Estimated by a model fitted to DFT

ML-estimated hybrid DFT (HSE06) predicts that the Ta–Fe complex (Ta$_{Hf}$–Fe$_{i}$) in HfO$_2$ (hafnium oxide) in No. 29 has a binding energy E$_b$ (isolated defects minus complex) for (Ta$_{Hf}$–Fe$_{i}$)$^{0}$ formed from Ta$_{Hf}^{0}$ + Fe$_{i}^{0}$ of 0.45 eV.